crystal	space group	case	method	remark	result
Mg2Mn5In6Sn8Pd	P4/mmm	-	ML-r²SCAN	-	shear modulus G 23.5 GPa
NH4Cs5Zn4Sn5S17	I-4m2	-	ML-r²SCAN+rVV10	-	E_f -0.86 eV per atom
interface between CoZr and SiO2	-	-	ML-r²SCAN	a learned potential made the glass	rigid work of separation 2.19 J m⁻²
Mg4Sc2Tc2O11	R3m	-	ML-HSE06	-	predicted VBM–CBM gap 3.26 eV
NaMo(SeO4)2	P-3	-	ML-r²SCAN+U	-	E_f -1.27 eV per atom
Nb3CSe3(1 0 -1) surface	P2_1/m	-	ML-r²SCAN	-	work function φ 4.91 eV
amorphous As34Si16Se30S20	-	-	ML-r²SCAN	a learned potential made the glass	static relative permittivity ε_r 7.9
Ba2Sn5Ge	I4mm	-	ML-r²SCAN	-	predicted VBM–CBM gap 0.00 eV
GeMnF4	I41/amd	-	ML-r²SCAN+U	-	CBM effective mass 1.04 mₑ
a-Si-Sr-O-N (cation ratio Si:Sr = 84:16, N/(N+O) = 0.26)	-	-	ML-r²SCAN	a learned potential made the glass	static relative permittivity ε_r 6.77
Y2Rh3Ir	R-3m	-	ML-HSE06	-	predicted VBM–CBM gap 0.00 eV
Na17V3Bi2Se13	P21/m	(20-1) surface, from the bulk band edges	ML-HSE06	-	VBM depth below vacuum 3.70 eV
Ti4WC4O	R-3m	(10-11) surface	ML-BEEF-vdW, on RPBE's structures	-	BEEF-vdW hydrogen adsorption energy E_ads -0.71 eV
La3CoSn7	Amm2	-	ML-r²SCAN	-	predicted VBM–CBM gap 0.00 eV
Ba2LaIn2Bi4(3 0 -2) surface	C2/m	-	an ML model of the study of adsorption in HSE06 (starting from r²SCAN's structures)	-	COOH adsorption energy (HSE06) -0.94 eV
Cd3Zn4InF12	P3c1	-	ML-r²SCAN+rVV10	-	B_0 92 GPa
TiHfSn2(10-14) surface	R-3m	-	an ML model of the study of adsorption in HSE06+D4 (starting from r²SCAN's structures)	-	ΔE_ads of H (HSE06-D4) -0.32 eV
Sc2O2S(0001)/CoSi2(111)	-	-	ML-r²SCAN+rVV10	this method failed a lab check	work of separation W_sep 1.20 J m⁻²
a-Ge–Si–As–S (5 at.% Ge, 5 at.% Si, 35 at.% As and 55 at.% S)	-	-	an ML model of a learned potential	-	density 2.84 g/cc
BPO4	I-4	S_O	ML-r²SCAN with HSE06 band edges	further charges may be stable	transition level ε(0/+1) measured from the VBM 2.10 eV
SrCaO3	C2/m	-	ML-r²SCAN	-	CBM effective mass 1.03 mₑ
AgLaCl3	P63/mmc	-	ML-r²SCAN+rVV10	-	shear modulus G 8.1 GPa
amorphous Ge25Sb18Si20Se37	-	-	ML-r²SCAN with HSE06's shift	a learned potential made the glass; this method failed a lab check	predicted optical gap E_opt from Tauc extrapolation 0.81 eV
Y2O3	R-3c	Y_i, growth conditions most conducive to defect formation	ML-r²SCAN with HSE06 band edges	further charges may be stable	E_form (E_F at midgap) -0.79 eV
InSb(110) covered by PbS(100)	-	-	ML-r²SCAN+rVV10 with HSE06 band edges	-	valence band offset ΔE_v (positive if lower in InSb) -0.38 eV
CuZn(110) bonded to LaScO3(010)	-	-	ML-r²SCAN+rVV10 with HSE06 band edges	-	Schottky barrier to the conduction band 3.01 eV
As2Te2O9	Cc	-	ML-r²SCAN	-	r2SCAN-calculated ε_inf 4.04
xenotime TbPO4	-	vanadium incorporated on the Tb sublattice	ML-HSE06	further charges may be stable; 4f levels left out	transition level ε(-1/0) measured from the VBM 4.02 eV
m-LaVO4	-	H_i	ML-HSE06	further charges may be stable	transition level ε(0/+1) measured from the VBM 3.42 eV
PdN2O6	P42/mnm	at 300 K	ML-r²SCAN	-	k_L (no isotope scattering) 2.72 W/m·K
Na2HfP2	P-3m1	-	ML-r²SCAN and r²SCAN+rVV10	-	electronic part of the relative permittivity (ε_el) 10.5
Ta2O5	Cm	Cl_O, growth conditions most conducive to defect formation	ML-r²SCAN with HSE06 band edges	further charges may be stable	E_form (E_F at midgap) 0.39 eV